Machine-learning estimates, not calculations

Pt(100) [Fm3̄m]/NiSi₂(111) [Fm3̄m] interface | ML-predicted r2SCAN+rVV10 | work of separation: 4.4 J/m²
NiB(010) [Cmcm]/Sb(0001) [R3̄m] interface | ML-predicted r2SCAN+rVV10 | work of separation: 1.1 J/m²
Fe(110) [Im3̄m]/LaSeF(101̄4) [P6₃/mmc] interface | ML-predicted r2SCAN+rVV10 (remark: this method failed a lab check: work of separation) | work of separation: 1.6 J/m²
Hf₅Te₄(110) [I4/m]/Rb₂ZnCl₄(010) [Pnma] interface | ML-predicted r2SCAN+rVV10 (remark: this method failed a lab check: work of separation) | work of separation: 0.5 J/m²
TiAl(001) [P4/mmm]/BAs(111)B [F4̄3m] interface | ML-predicted r2SCAN+rVV10 (remark: this method failed a lab check: work of separation) | work of separation: 3.9 J/m²
TbNiSb(110) [F4̄3m]/TaRuSb(110) [F4̄3m] interface | ML-predicted r2SCAN+rVV10 | work of separation: 3.4 J/m²
YIr₂(111) [Fd3̄m]/RuO₂(101) [P4₂/mnm] interface | ML-predicted r2SCAN+rVV10 | work of separation: 4 J/m²
ErMg(110) [Pm3̄m]/LiZn(110) [Fd3̄m] interface | ML-predicted r2SCAN+rVV10 | work of separation: 1.9 J/m²
MoSi₂(110) [I4/mmm]/TbMg(110) [Pm3̄m] interface | ML-predicted r2SCAN+rVV10 | work of separation: 2.8 J/m²
Sb₂Te(0001) [P3̄m1]/Cs(111) [Im3̄m] interface | ML-predicted r2SCAN+rVV10 | work of separation: 0.7 J/m²
Ag(001) deposited on OsO₂(101) | ML-predicted r2SCAN+rVV10 (remark: this method has passed no lab check, and failed one on pairs that react) | work of separation: 1.4 J/m²
MnTe(0001) [P6₃/mmc]/LaOF(101) [P4/nmm] interface | ML-predicted r2SCAN+rVV10 | work of separation: 0.5 J/m²
ZrIr₃(100) [Pm3̄m]/LaH₂(110) [Fm3̄m] interface | ML-predicted r2SCAN+rVV10 | work of separation: 2.5 J/m²
TiSi₂(001) [Cmcm]/TiB(001) [Pnma] interface | ML-predicted r2SCAN+rVV10 | work of separation: 3.6 J/m²
Pm-3m LuMg(110) on Im-3m W(100) | ML-predicted r2SCAN+rVV10 | work of separation: 4.2 J/m²
ZrTe₂(0001) [P3̄m1]/ZrO₂(110) [Fm3̄m] interface | ML-predicted r2SCAN+rVV10 (remark: this method failed a lab check: work of separation) | work of separation: 0.5 J/m²
TiAl(110) [P4/mmm]/Pt₂B(0001) [P6₃/mmc] interface | ML-predicted r2SCAN+rVV10 | work of separation: 4.3 J/m²
P63/mmc AlTi4N3(0001) on Ibam Ti6Ge5(010) | ML-predicted r2SCAN+rVV10 | work of separation: 4.4 J/m²
NiGe(101) [Pnma]/Hf₅Al₃N(101̄0) [P6₃/mcm] interface | ML-predicted r2SCAN+rVV10 | work of separation: 3.4 J/m²
Sr₂NI(101̄4) [R3̄m]/SrMg₂As₂(101̄1) [P3̄m1] interface | ML-predicted r2SCAN+rVV10 | work of separation: 0.9 J/m²
Pt(111) [Fm3̄m]/GeTe(112̄0) [R3m] interface | ML-predicted r2SCAN+rVV10 (remark: this method failed a lab check: work of separation) | work of separation: 2.5 J/m²
CoGa₃(001) [P4₂/mnm]/SmSF(001) [P4/nmm] interface | ML-predicted r2SCAN+rVV10 (remark: this method failed a lab check: work of separation) | work of separation: 1.3 J/m²
BaZrO₃(100) [Pm3̄m]/CaNb₂O₄(100) [Pbcm] interface | ML-predicted r2SCAN+rVV10 | work of separation: 1.3 J/m²
P6/mmm NbB2(10-11) on P42/mnm IrO2(110) | ML-predicted r2SCAN+rVV10 | work of separation: 3 J/m²